Estimated by a model fitted to DFT

## cubic IrP3(100) on orthorhombic Pb2OClF(010)
ML-estimated r2SCAN+rVV10 results
ideal work of separation (W_sep): 0.5 J/m²

## cubic Ir3Ge7(110) on bcc V(110)
ML-estimated r2SCAN+rVV10 results
ideal work of separation (W_sep): 4.2 J/m²

## hexagonal Re(10-11) on orthorhombic Fe3Al2Si4(010)
ML-estimated r2SCAN+rVV10 results
ideal work of separation (W_sep): 4.2 J/m²

## P4/mbm V3B2(110) on Fm-3m Co(110)
ML-estimated r2SCAN+rVV10 results
ideal work of separation (W_sep): 5 J/m²

## P63/mmc Ru(10-11) on I4/mcm Fe2B(001)
ML-estimated r2SCAN+rVV10 results
ideal work of separation (W_sep): 5.3 J/m²

## Pnma La2TiO5(100) on P-4m2 Ga2AsP(100) [zincblende (110)]
ML-estimated r2SCAN+rVV10 results
ideal work of separation (W_sep): 1.7 J/m²

## Fe(110) on Nb2O5(111) (B-type pentoxide structure)
ML-estimated r2SCAN+rVV10 results
remark: this method failed a lab check: a work of adhesion's change between two substrates
separation work: 1.6 J/m²

## P41212 Ti5Si4(100) on R-3m RbErO2(0001)
ML-estimated r2SCAN+rVV10 results
remark: this method failed a lab check: work of separation
ideal work of separation (W_sep): 0.4 J/m²

## Re-terminated ReB2(0001) covered by Al(111)
ML-estimated r2SCAN+rVV10 results
remark: this method has passed no lab check, and failed one on pairs that react
separation work: 4.8 J/m²

## β-Ta2N(0001) on rhombohedral NaNO3(0001)
ML-estimated r2SCAN+rVV10 results
remark: this method failed a lab check: work of separation
ideal work of separation (W_sep): 4.2 J/m²

## Ibam Na3AgO2(001) on P4/nmm WO3(001)
ML-estimated r2SCAN+rVV10 results
ideal work of separation (W_sep): 0.7 J/m²

## Pm-3m Ti3AlN(110) on P6222 NbGe2(10-10)
ML-estimated r2SCAN+rVV10 results
ideal work of separation (W_sep): 4.8 J/m²

## C15 MgCu2(100) on orthorhombic Cs2P3(001)
ML-estimated r2SCAN+rVV10 results
remark: this method failed a lab check: work of separation
ideal work of separation (W_sep): 0.4 J/m²

## cubic NiAl(110) on rutile IrO2(110)
ML-estimated r2SCAN+rVV10 results
ideal work of separation (W_sep): 3.1 J/m²

## cubic TmMg(100) on orthorhombic CoAsS(010)
ML-estimated r2SCAN+rVV10 results
remark: this method failed a lab check: work of separation
ideal work of separation (W_sep): 3.1 J/m²

## cubic CsPbCl3(100) on rhombohedral LaCuO2(01-12)
ML-estimated r2SCAN+rVV10 results
ideal work of separation (W_sep): 0.7 J/m²